Estimates from a network trained on simulations.

1. PdC (space group P63mc): ML-r²SCAN bulk modulus 204 GPa
2. gallium (space group #194), dilute Rh dopant: ML-r²SCAN heat of solution from its element -1.20 eV
3. Mo(110) on Pt2Si(100) (ThH2 structure): ML-r²SCAN+rVV10 (remark: this method failed a lab check) work of separation 4.23 J/m²
4. ordered CuInSe0.5S1.5 (space group #5): ML-r²SCAN electronic permittivity by r2SCAN 9.6